Machine-learning estimates, not calculations

At the surrogate HSE06 level, S occupying one As site in the first coordination shell of a single Ge atom replacing Ga in zinc-blende GaAs (remark: shallow levels aren't counted) shows a thermodynamic +2/0 level above the valence band of 0.93 eV. At the surrogate HSE06 level, interstitial K next to interstitial Ni in 2H-WS2 (remark: shallow levels aren't counted) shows a transition level above valence band (+2/+1) of 0.21 eV. At the ML-HSE06 level, a complex of As replacing an O atom and a V_O vacancy in Si2N2O (space group Cmc21) (remark: shallow levels aren't counted) shows a transition level above valence band (-2/-3) of 6.5 eV. According to ML-estimated HSE06, the complex formed by Si-site Te and Si-site vanadium in 4H-silicon carbide (remark: shallow levels aren't counted) has a transition level above valence band (0/-1) of 2.73 eV. According to ML-predicted HSE06, a complex of Au in place of one Ge atom and C at a Ge site in diamond-cubic Ge (space group Fd-3m) (remark: shallow levels aren't counted) has a 0/-1 charge-state transition energy above the VBM of 0.19 eV. According to ML-HSE06, the 1NN complex of one Ag atom in place of a host Ga atom with one Sn atom in place of a host Ga atom in monoclinic Ga2O3 (remark: shallow levels aren't counted) has a transition level above valence band (+1/0) of 1.16 eV. According to surrogate HSE06, the Co_i-H_i pair in zircon-type HfSiO4 (remark: shallow levels aren't counted) has a location of ε(+4/+3) above the valence band edge of 0.61 eV. At the estimated HSE06 level, the Bi_Si-Mn_i complex in silicon (remark: shallow levels aren't counted) shows a +2/+1 ionization level above the VBM of 0.63 eV. At the ML-predicted HSE06 level, Ag on C's site next to Ge on C's site in diamond (C) (remark: shallow levels aren't counted) shows a 0/-1 ionization level above the VBM of 1.77 eV. According to estimated HSE06, a complex of Mo in place of one In atom and an extra, interstitial Cl atom in bixbyite In2O3 (remark: shallow levels aren't counted) has a thermodynamic charge transition level (+3/+2) from the valence band of 1.77 eV. At the surrogate HSE06 level, In on the Ga site next to a missing Ga atom in wurtzite GaN (remark: shallow levels aren't counted) shows a thermodynamic charge transition level (-1/-2) from the valence band of 1.85 eV. At the ML-predicted HSE06 level, the N_O-Si_Sn pair in rutile SnO2 (remark: shallow levels aren't counted) shows a (+2/0) level measured from the valence band maximum of 1.26 eV. According to estimated HSE06, a nearest-neighbor pair of a Na_B substitution and substitutional B on the N sublattice in hexagonal BN (remark: shallow levels aren't counted) has a location of ε(0/-1) above the valence band edge of 2.94 eV. At the ML-predicted HSE06 level, the 1NN complex of the Sr-on-W substitution with substitutional Nb on the W site in bulk 2H-WSe2 (remark: shallow levels aren't counted) shows a thermodynamic charge transition level (-2/-3) from the valence band of 1.33 eV. At the ML-estimated HSE06 level, substitutional Cl on the O sublattice next to a Co atom at an interstitial site in zircon, ZrSiO4 (remark: shallow levels aren't counted) shows a position of the -1/-2 level above the VBM of 6.07 eV. At the ML-estimated HSE06 level, the As_Mo-W_Mo pair in molybdenite (MoS2) (space group P63/mmc) (remark: shallow levels aren't counted) shows a 0/-1 charge-state transition energy above the VBM of 0.28 eV. According to ML-estimated HSE06, Ag in place of one Zn atom next to a missing Zn atom in B4 ZnO (remark: shallow levels aren't counted) has a transition level above valence band (-2/-3) of 2.46 eV. At the estimated HSE06 level, substitutional S on the O site as a nearest neighbour of a single Zn atom replacing Cu in cuprite Cu2O (remark: shallow levels aren't counted) shows a (0/-1) level measured from the valence band maximum of 1.95 eV. According to ML-HSE06, Ag on Al's site next to a vacancy of As in zinc-blende AlAs (remark: shallow levels aren't counted) has a -2/-3 ionization level above the VBM of 2.06 eV. At the ML-HSE06 level, silicon substituting for yttrium next to a lithium interstitial in bixbyite Y2O3 (remark: shallow levels aren't counted) shows a transition level above valence band (-1/-2) of 5.2 eV. At the ML-HSE06 level, a F_i interstitial beside Ge at a Ca site in fluorite CaF2 (remark: shallow levels aren't counted) shows a thermodynamic charge transition level (-1/-3) from the valence band of 8.24 eV. According to ML-predicted HSE06, interstitial O as a nearest neighbour of Mn at an interstitial site in 2H-AlN (remark: shallow levels aren't counted) has a position of the 0/-1 level above the VBM of 3.34 eV. According to ML-predicted HSE06, Sc at a site normally held by Zr as a nearest neighbour of Ba substituting for Zr in monoclinic ZrO2 (remark: shallow levels aren't counted) has a 0/-1 charge-state transition energy above the VBM of 0.91 eV. According to ML-predicted HSE06, interstitial N beside a Fe atom at an interstitial site in m-HfO2 (remark: shallow levels aren't counted) has a +2/+1 level, VBM-referenced of 2.09 eV.